ML-DFT (r2SCAN) predicts that the (1 0 2) facet of ErSeO3Cl (Pnma, no. 62) (remark: 4f levels left out) has an ionization potential of 7.10 eV.
an ML model of the study of adsorption in HSE06+D4 (starting from r2SCAN's structures) predicts that the (10-12) facet of Au2Fe3N2 (P-3m1, no. 164) has a CO adsorption energy (HSE06+D4) of -1.47 eV.
an ML model of the study of a defect (r2SCAN+rVV10, against HSE06's band edges, with one trapped carrier's self-interaction removed) predicts that lithium replacing zinc (Li_Zn) in ordered ZnTe0.2S0.8 (R3m, no. 160) (remark: further charges may be stable) has an E_form (mid-gap Fermi level, growth conditions favoring the defect) of -0.47 eV.
ML-DFT (r2SCAN) predicts that the (1 3 2) facet of TaTi2B (Cmcm, no. 63) has an OH adsorption energy using the regularized-restored SCAN (r²SCAN) functional of -2.64 eV.
ML-DFT (r2SCAN) predicts that IrCrHf2 (Fm-3m, no. 225) has a bulk modulus of 169 GPa.
ML-DFT (r2SCAN) gives largely disordered AlIr on amorphous HfO2 with 2 O/nm² between them (remark: a learned potential made the glass) a work of separation with slabs frozen at the interface geometry of 3.90 J/m^2.
ML-r2SCAN+U+rVV10 gives ReFe3Br9 (Cccm, no. 66) (temperature: 300 K) a lattice thermal conductivity κ_pure of isotopically pure material of 0.95 W m-1 K-1.
ML-DFT (r2SCAN) predicts that potassium yttrium polyphosphate (KYP4O12) (P2_1, no. 4) has an effective mass (holes) of 13.4 m₀.